Machine-learning estimates for materials that may not exist.

ML-DFT (r2SCAN) run on Sr3Al2 (space group P4/mmm, #123) finished: predicted energy band gap = 0.0 eV